Estimates for ideal, clean interfaces

{"compound": "orthorhombic Cu2GeTe3(010) on hexagonal NiSb(10-11)", "method": "ML-predicted r2SCAN+rVV10", "W_sep [J m⁻²]": 1.21}
{"compound": "rhombohedral Bi2Se3(0001) on stannite-type Cu2CdGeTe4(110)", "method": "ML-predicted r2SCAN+rVV10", "W_sep [J m⁻²]": 0.29}
{"compound": "tetragonal TiGa3(101) on tetragonal SnO2(101)", "method": "ML-predicted r2SCAN+rVV10", "remark": "this method failed a lab check: work of separation", "W_sep [J m⁻²]": 2.56}
{"compound": "Fm-3m Li3Sb(111) on Fd-3m C(111)", "method": "ML-predicted r2SCAN+rVV10", "W_sep [J m⁻²]": 1.83}
{"compound": "B2 TbZn(110) on orthorhombic GdScO3(110)", "method": "ML-predicted r2SCAN+rVV10", "remark": "this method failed a lab check: work of separation", "W_sep [J m⁻²]": 1.54}
{"compound": "β-DyH2(110) on trigonal MgI2(0001)", "method": "ML-predicted r2SCAN+rVV10", "remark": "this method failed a lab check: work of separation", "W_sep [J m⁻²]": 0.24}
{"compound": "FeSi-type PdGa(100) on NaCl-type KI(100)", "method": "ML-predicted r2SCAN+rVV10", "remark": "this method failed a lab check: work of separation", "W_sep [J m⁻²]": 0.62}
{"compound": "P63mc CdSe(11-20) on I222 Ag2BaSnSe4(001)", "method": "ML-predicted r2SCAN+rVV10", "W_sep [J m⁻²]": 0.62}
{"compound": "I4/mmm SrGa4(112) on Pa-3 PtAs2(100)", "method": "ML-predicted r2SCAN+rVV10", "remark": "this method failed a lab check: work of separation", "W_sep [J m⁻²]": 1.72}
{"compound": "β-BiF3(010) on hexagonal BaAgP(10-10)", "method": "ML-predicted r2SCAN+rVV10", "W_sep [J m⁻²]": 0.81}
{"compound": "I41/amd Mo2N(001) on P4/nmm PbClF(001)", "method": "ML-predicted r2SCAN+rVV10", "remark": "this method failed a lab check: work of separation", "W_sep [J m⁻²]": 0.8}
{"compound": "P63mc KSnAs(10-10) on Pa-3 RuSe2(100)", "method": "ML-predicted r2SCAN+rVV10", "W_sep [J m⁻²]": 0.85}
{"compound": "rhombohedral PdCoO2(01-12) on tetragonal Sr2ZnN2(110)", "method": "ML-predicted r2SCAN+rVV10", "remark": "this method failed a lab check: work of separation", "W_sep [J m⁻²]": 1.37}
{"compound": "ζ-Fe2N-type W2C(010) on rhombohedral LaAlO3(0001)", "method": "ML-predicted r2SCAN+rVV10", "remark": "this method failed a lab check: work of separation", "W_sep [J m⁻²]": 2.18}
{"compound": "cubic TiRu(100) on cubic ZnFe2O4(100)", "method": "ML-predicted r2SCAN+rVV10", "remark": "this method failed a lab check: work of separation", "W_sep [J m⁻²]": 4.38}
{"compound": "hexagonal Zr(10-11) on orthorhombic Nb2C(100)", "method": "ML-predicted r2SCAN+rVV10", "W_sep [J m⁻²]": 4.4}
{"compound": "orthorhombic WP2(010) on cubic PdCu3(100)", "method": "ML-predicted r2SCAN+rVV10", "W_sep [J m⁻²]": 2.41}
{"compound": "Li(110) coating on polar orthorhombic hafnia-type ZrO2(210)", "method": "ML-predicted r2SCAN+rVV10", "remark": "this method failed a lab check: a work of adhesion's change between two substrates", "W_sep [J m⁻²]": 1.5}
{"compound": "TiSi2(111) [Fddd] on tetragonal CuBSe2(101)", "method": "ML-predicted r2SCAN+rVV10", "remark": "this method failed a lab check: work of separation", "W_sep [J m⁻²]": 1.6}
{"compound": "orthorhombic Cu2SnTe3(010) on cubic FeSi(110)", "method": "ML-predicted r2SCAN+rVV10", "remark": "this method failed a lab check: work of separation", "W_sep [J m⁻²]": 1.98}
{"compound": "orthorhombic LaRh(010) on orthorhombic LaOS(111)", "method": "ML-predicted r2SCAN+rVV10", "remark": "this method failed a lab check: work of separation", "W_sep [J m⁻²]": 1.75}
{"compound": "orthorhombic Ru4Si3(001) on D0a Cu3Al(021)", "method": "ML-predicted r2SCAN+rVV10", "W_sep [J m⁻²]": 3.95}
{"compound": "face-centered cubic Pd(110) on cubic Ba3SnO(110)", "method": "ML-predicted r2SCAN+rVV10", "W_sep [J m⁻²]": 2.62}
{"compound": "P42/mnm RuO2(100) on Fm-3m Pd(100)", "method": "ML-predicted r2SCAN+rVV10", "W_sep [J m⁻²]": 1.92}